# Learned estimates of DFT results for materials that may not exist (not simulated directly)

When amorphous Zr44P38As18 is calculated with ML-r²SCAN+rVV10 (remark: a learned potential made the glass), the dens. is 5.4 g/cm3.
We ran ML-r²SCAN+rVV10 on amorphous SnO2-ZnO-B2O3 (molar ratio 46.4:43.1:10.5) (remark: a learned potential made the glass) and found that its dens. is 5.6 g/cm3.
When amorphous Sr59Si34W7 oxide is calculated with ML-r²SCAN+rVV10 (remark: a learned potential made the glass), the dens. is 4.2 g/cm3.
We ran ML-r²SCAN+rVV10 on amorphous Mo95Y5 oxide (remark: a learned potential made the glass) and found that its dens. is 4.6 g/cm3.
When amorphous C65B26La9 is calculated with ML-r2SCAN (remark: a learned potential made the glass), the dens. is 5.1 g/cm3.
When amorphous Mg55Al45 oxide is calculated with ML-r²SCAN+rVV10 (remark: a learned potential made the glass), the dens. is 3.0 g/cm3.
When amorphous Si44Ti32Hf15Mg9 oxide is calculated with ML-r²SCAN+rVV10 (remark: a learned potential made the glass), the dens. is 3.9 g/cm3.
We ran ML-r²SCAN+rVV10 on amorphous Ta2O5-TeO2-TiO2-Nb2O5 (molar ratio 47:27.3:21.2:4.5) (remark: a learned potential made the glass) and found that its dens. is 6.6 g/cm3.